All values below are estimates from a machine-learned model of what the named method would give, not calculations or measurements. Some random noise has been added.

Entry for Cd(0001) on rock salt-type HfC(001) with N impurities at 2.8e14 cm⁻² where the two meet (remark: not checked against measurements): ML-predicted r2SCAN relaxed separation work = 1.3 J/m².
Evaluating the pairing energy (isolated neutral defects minus neutral pair, positive if bound) for F at a site normally held by Se with the Au interstitial as its nearest neighbour in bulk 2H-WSe2 with ML-predicted HSE06 gives about 0.8 eV.
What does ML-predicted r2SCAN+rVV10 give for the work of separation (relaxed, with the impurity staying on whichever surface gives the lower energy) of RuAl(110) in contact with aluminium diboride-type YB2(10-11) across an interface containing an amount of H equivalent to 0.44 ML (remark: this method has passed no lab check, and failed one on pairs that react)? 2.4 J/m2.
Entry for the Ti-on-Ge substitution with interstitial C as its nearest neighbour in germanium: ML-predicted HSE06 binding energy (energy released when two neutral defects form a neutral pair) = 2.5 eV.
For TiO2 (P42/mnm) with the Bi-on-O substitution sitting right next to a single Co atom replacing Ti, the association energy (energy released on pairing, with all species neutral) expected from ML-predicted HSE06 is about 2.3 eV.
Result for monolayer WSe2 containing the Hf adatom and the Br-on-Se substitution as nearest neighbours, ML-predicted HSE06 level, defect binding energy (pair and separate parts all uncharged, positive means bound): about 2.9 eV.
We report the ML-predicted HSE06 total binding energy (fully separated minus clustered, neutral charge states throughout) for the vacancy-centred S2MgV cluster in germanium as 6.1 eV.
Result for the 1NN complex of the Nb interstitial with an extra B atom between lattice sites in SiGe, ML-predicted HSE06 level, pair binding energy (neutral charge states, negative if unbound): about 1.8 eV.
The ML-predicted HSE06 functional places the binding energy (cost of moving the two defects far apart, all species neutral) for monoclinic ZrO2 containing interstitial Mn and one Au atom in an interstitial position as nearest neighbours at about 2.8 eV.
Estimated relaxed work of separation for an overlayer of Ir(001) on RuB2(110) (ruthenium diboride structure) with 4.6 O atoms per square nanometre at the buried interface (remark: this method has passed no lab check, and failed one on pairs that react) (ML-predicted r2SCAN+rVV10): 2.3 J/m².
When the 1NN complex of Ge occupying one Ga site with Zn on the Ga sublattice in GaSb (F-43m) is treated with ML-predicted HSE06, the defect-pair binding energy (all species neutral, positive for attraction) is 1.53 eV.
[ML-predicted r2SCAN] The solute segregation energy (energy with the dopant at its preferred interface site less that with it in the semiconductor) for Ga on a host lattice site at the interface of Zr3In (relaxed from COD 1539279) on Si(001) (remark: an idealized interface) is -0.8 eV.
With ML-predicted r2SCAN, the interfacial segregation energy (energy at the preferred interface site, taking the semiconductor interior as zero) for a substitutional Mg atom at the interface of Si(001) with an overlayer of amorphous ScTaO4 (remark: an idealized interface; a learned potential made the glass) is about -3.89 eV.
ML-predicted r2SCAN puts the work of separation (relaxed, with the impurity staying on whichever surface gives the lower energy) for an overlayer of Mo(110) on B-ended aluminium diboride-type TiB2(0001) with S impurities at 8.7e14 cm⁻² at the buried interface (remark: not checked against measurements) at 0.2 J/m2.
The ML-predicted HSE06 defect-pair binding energy (all species neutral, positive for attraction) for Au at an interstitial site immediately neighbouring substitutional Ca in silicon is 2.7 eV.
